Surrogate-model predictions

Calculations on trigonal Ti2O(0001)/SiC(111)B [F-43m] with ML-predicted r²SCAN+rVV10 (remark: this method failed a lab check: work of separation) yield a work per unit area to separate the interface into two free surfaces of 6.6 J/m².
Calculations on cubic YZn(100)/orthorhombic BaPd(010) with ML-predicted r²SCAN+rVV10 yield a work per unit area to separate the interface into two free surfaces of 1.35 J/m².
With ML-predicted r²SCAN+rVV10, we obtain for orthorhombic W2C(010)/monoclinic ScNbO4(010) (remark: this method failed a lab check: work of separation) a work per unit area to separate the interface into two free surfaces of 2.78 J/m².
Calculations on spinel ZnAl2S4(110)/cubic ZrO2(110) with ML-predicted r²SCAN+rVV10 yield a work per unit area to separate the interface into two free surfaces of 0.87 J/m².
Calculations on tetragonal TmOI(001)/β-BeO2H2(011) with ML-predicted r²SCAN+rVV10 yield a work per unit area to separate the interface into two free surfaces of 0.22 J/m².
Calculations on orthorhombic Hf3AlN(010)/TaN(11-20) [P-6m2] with ML-predicted r²SCAN+rVV10 yield a work per unit area to separate the interface into two free surfaces of 4.03 J/m².
With ML-predicted r²SCAN+rVV10, we obtain for cubic YB12(110)/cubic RbI(100) (remark: this method failed a lab check: work of separation) a work per unit area to separate the interface into two free surfaces of 0.52 J/m².
Calculations on P63/mmc CuS(0001) on P-3m1 CaMg2As2(10-11) with ML-predicted r²SCAN+rVV10 (remark: this method failed a lab check: work of separation) yield a work per unit area to separate the interface into two free surfaces of 0.96 J/m².
With ML-predicted r²SCAN+rVV10, we obtain for fcc Ag(100)/tetragonal Ta5Ge3(110) a work per unit area to separate the interface into two free surfaces of 2.63 J/m².
Calculations on cubic YbHg(100)/orthorhombic Zr3AlN(021) with ML-predicted r²SCAN+rVV10 yield a work per unit area to separate the interface into two free surfaces of 2.52 J/m².
With ML-predicted r²SCAN+rVV10, we obtain for cubic TiN(100)/tetragonal YB4(100) a work per unit area to separate the interface into two free surfaces of 1.5 J/m².
Calculations on tetragonal Zr2Si(101)/olivine-type BeAl2O4(100) with ML-predicted r²SCAN+rVV10 (remark: this method failed a lab check: work of separation) yield a work per unit area to separate the interface into two free surfaces of 2.43 J/m².